AgInCO4 (I-4, no. 82) by ML-HSE06 => electronic part of the relative permittivity (εel) 3.10
interface between Pd3Sn and InAlP2(001) by ML-r2SCAN with HSE06 band edges (remark: this method failed a lab check) => n-type Schottky barrier height 1.20 eV
Cu5S2O8 (P21/c, no. 14) by ML-r2SCAN+U => incompressibility 45.6 GPa
amorphous Al0.36Y0.35Mg0.29O0.936N0.28 by ML-r2SCAN+rVV10 (remark: a learned potential made the glass) => modulus of elasticity 126 GPa
a-Y0.7Ge0.3O1.65 on a Si substrate by ML-r2SCAN with hybrid band edges (remark: a learned potential made the glass; this method failed a lab check) => band offset CBM(Y0.7Ge0.3O1.65) − CBM(Si) 1.48 eV
Zn in the Al matrix (T = 650 K) by ML-r²SCAN => segregation free energy at grain boundaries (ΔF_seg) -0.16 eV
SrGdBi (I4/mmm) by ML-HSE06 => predicted E_gap 0.00 eV
Y4NiS3 (R-3m, no. 166) by ML-r²SCAN => incompressibility 86 GPa
Sb4Cu8O4S7 (P3) by ML-r2SCAN+rVV10 => incompressibility 56 GPa
MgMnTeO6 (Pmm2, no. 25) by ML-r2SCAN+U => hole effective mass 3.7 mₑ
cobalt diantimonide (CoSb2) (P-1, no. 2), (100) surface by ML-BEEF-vdW, on RPBE's structures => BEEF-vdW adsorption energy of OH 0.25 eV
LaAg3Au (P21/m) by ML-r²SCAN => ħω_p 3.75 eV